Approximate values: calculated results with some random noise added.

Method: approximate r2SCAN+rVV10 with HSE06 band edges; property: barrier height for electrons going from the bottom layer to the top layer; structure: BiITe on WSeS; value: -0.87 eV.
Checked the approximate r2SCAN+rVV10 with HSE06 band edges barrier height for electrons going from the bottom layer to the top layer for CaFI on MoTe2 and got about 2.25 eV.
The short answer is that the approximate r2SCAN+rVV10 with HSE06 band edges barrier height for electrons going from the bottom layer to the top layer for HfS2 on WTeS is -0.87 eV.
[approximate r2SCAN+rVV10 with HSE06 band edges] The barrier height for electrons going from the bottom layer to the top layer for the 2D heterostructure MoSe2/In2Se3-down is 0.03 eV.
Modelling SnS2 on In2Se3-oct with approximate r2SCAN+rVV10 with HSE06 band edges, one finds that the barrier height for electrons going from the bottom layer to the top layer is about 0.46 eV.
The entry for the 2D heterostructure MoTeSe/PtTeSe records the approximate r2SCAN+rVV10 with HSE06 band edges barrier height for electrons going from the bottom layer to the top layer as 0.4 eV.
Turning to the 2D heterostructure BiOCl/SnSb2Te4, the approximate r2SCAN+rVV10 with HSE06 band edges barrier height for electrons going from the bottom layer to the top layer amounts to about -0.24 eV.
Note on the 2D heterostructure LaOBr/BiTeCl: barrier height for electrons going from the bottom layer to the top layer with approximate r2SCAN+rVV10 with HSE06 band edges is about 3.5 eV.
The approximate r2SCAN+rVV10 with HSE06 band edges functional places the barrier height for electrons going from the bottom layer to the top layer for the 2D heterostructure LaOCl/MoTe2 at 1.6 eV.
